# Estimates from a network trained on simulations (not calculations)

ML-r2SCAN+rVV10 run on a-AlLaSiON (28.9 at.% Al, 7.6 at.% La, 3.6 at.% Si, 55.7 at.% O and 4.2 at.% N) (remark: a learned potential made the glass) finished: energy of formation = -3.17 eV per atom
ML-r2SCAN meta-GGA run on In2La [P-3m1] finished: intrinsic resistivity at 300 K = 43.6 uOhm cm